Rough figures, taken from calculations and perturbed at random

1. InGaZnO4 in P2/m, Ga on Zn's site next to Hf on In's site, an ordered alloy: approximate DFT-HSE06 binding energy (positive if they attract) (Ga_Zn(+1) + Hf_In(+1) → Ga_Zn–Hf_In(+2)) 0.01 eV
2. monoclinic HfO$_2$, Sc$_\text{Hf}$–S$_\text{O}$ complex: approximate DFT-HSE06 (remark: S_O–Sc_Hf(+5) may not be converged; the host may rearrange around S_O(+6); S_O(+6) may not be converged; a level of S_O–Sc_Hf may be missing) binding energy (positive if they attract) (S_O(+6) + Sc_Hf(-1) → S_O–Sc_Hf(+5)) 2.27 eV
3. α-Ge, O$_\text{i}$–O$_\text{i}$ complex: approximate DFT-HSE06 binding energy (positive if they attract) (O_i(0) + O_i(0) → O_i–O_i(0)) 1.29 eV
4. 2H-MoS$_2$, Se$_\text{S}$–C$_\text{S}$ complex: approximate DFT-HSE06 binding energy (positive if they attract) (C_S(0) + Se_S(0) → C_S–Se_S(0)) 0.28 eV
5. zincblende GaAs, As$_\text{Ga}$–As$_\text{Ga}$ complex: approximate DFT-HSE06 binding energy (positive if they attract) (As_Ga(+1) + As_Ga(+1) → As_Ga–As_Ga(+2)) -0.17 eV
6. monoclinic ZrO$_2$ in P2$_1$/c, Y$_\text{Zr}$–Ta$_\text{Zr}$ complex: approximate DFT-HSE06 binding energy (positive if they attract) (between neutral defects) 3.71 eV
7. rocksalt MgO, Ti$_\text{Mg}$–B$_\text{Mg}$ complex: approximate DFT-HSE06 (remark: B_Mg–Ti_Mg(-2) has rearranged away from the named sites; the host may rearrange around B_Mg–Ti_Mg(-2); some electrons of B_Mg–Ti_Mg(-2) may be the host's own; B_Mg–Ti_Mg can rearrange into a lower defect; some electrons of B_Mg(-2) may be the host's own) binding energy (positive if they attract) (B_Mg(-2) + Ti_Mg(0) → B_Mg–Ti_Mg(-2)) 1.31 eV
8. wurtzite AlN, Zr$_\text{Al}$–Zr$_\text{Al}$ complex: approximate DFT-HSE06 binding energy (positive if they attract) (Zr_Al(0) + Zr_Al(0) → Zr_Al–Zr_Al(0)) 1.66 eV
9. 2H-WS2 in P63/mmc, Ta on W's site next to a vacancy of W: approximate DFT-HSE06 binding energy (positive if they attract) (between neutral defects) -0.02 eV
10. HfZrO4 in Pc, Ta on Hf's site next to interstitial O, an ordered alloy: approximate DFT-HSE06 binding energy (positive if they attract) (Ta_Hf(0) + O_i(-2) → Ta_Hf–O_i(-2)) 0.47 eV
11. cubic Sc2O3 in Ia-3, Al on Sc's site next to Mg on Sc's site: approximate DFT-HSE06 (remark: the host may rearrange around Al_Sc–Mg_Sc(+2); the host may rearrange around Mg_Sc(+1)) binding energy (positive if they attract) (Al_Sc(+1) + Mg_Sc(+1) → Al_Sc–Mg_Sc(+2)) -0.12 eV
12. wurtzite GaN in P63mc, Mn on Ga's site next to a vacancy of N: approximate DFT-HSE06 binding energy (positive if they attract) (Fermi level at mid-gap) 1.22 eV
13. alpha-Al$_2$O$_3$, Mg$_\text{Al}$–Hf$_\text{Al}$ complex: approximate DFT-HSE06 binding energy (positive if they attract) (Hf_Al(0) + Mg_Al(-1) → Hf_Al–Mg_Al(-1)) 0.26 eV
14. β-Si$_3$N$_4$, V$_\text{N}$–Ge$_\text{Si}$ complex: approximate DFT-HSE06 binding energy (positive if they attract) (between neutral defects) 1.59 eV
15. c-Si, Ni$_\text{i}$–Sn$_\text{Si}$ complex: approximate DFT-HSE06 binding energy (positive if they attract) (Sn_Si(0) + Ni_i(0) + h⁺ → Sn_Si–Ni_i(+1)) 0.14 eV
16. 4H-SiC, vanadium on the Si site neighboring S on the C site: approximate DFT-HSE06 binding energy (positive if they attract) (S_C(+1) + vanadium_Si(-1) → S_C–vanadium_Si(0)) 1.31 eV
17. zircon-type HfSiO$_4$, Si$_\text{Hf}$–P$_\text{Si}$ complex: approximate DFT-HSE06 (remark: P_Si–Si_Hf(-4) may not be converged; the host may rearrange around P_Si–Si_Hf(-4)) binding energy (positive if they attract) (P_Si(-2) + Si_Hf(-2) → P_Si–Si_Hf(-4)) 1.92 eV
18. ZrSiO4 in I41/amd, N on O's site next to Y on Zr's site: approximate DFT-HSE06 binding energy (positive if they attract) (N_O(+1) + Y_Zr(-1) → N_O–Y_Zr(0)) -0.13 eV
19. zinc-blende CdTe in F-43m, Na on Cd's site next to a vacancy of Te: approximate DFT-HSE06 binding energy (positive if they attract) (Na_Cd(-1) + v_Te(+2) → Na_Cd–v_Te(+1)) 1.54 eV
20. zincblende GaP in F-43m, V$_\text{P}$–Mg$_\text{Ga}$ complex: approximate DFT-HSE06 (remark: v_P(-3) can rearrange into a lower defect; v_P can rearrange into a lower defect; a lower state of v_P(-3) may be missing) binding energy (positive if they attract) (Fermi level at the conduction band's bottom) -0.26 eV
21. rhombohedral LaAlO$_3$, Ca$_\text{La}$–Ca$_\text{La}$ complex: approximate DFT-HSE06 binding energy (positive if they attract) (Ca_La(-1) + Ca_La(-1) → Ca_La–Ca_La(-2)) -0.21 eV
22. zinc-blende InP in F-43m, Mg on In's site next to Si on In's site: approximate DFT-HSE06 binding energy (positive if they attract) (between neutral defects) 1.43 eV
23. rutile TiO$_2$ in P4$_2$/mnm, H$_\text{i}$–Ga$_\text{Ti}$ complex: approximate DFT-HSE06 (remark: sensitive to the host's soft mode) binding energy (positive if they attract) (Ga_Ti(-1) + H_i(+1) → Ga_Ti–H_i(0)) -0.31 eV
24. cubic In$_2$O$_3$, N$_\text{O}$–Hf$_\text{In}$ complex: approximate DFT-HSE06 binding energy (positive if they attract) (Fermi level at the conduction band's bottom) 0.41 eV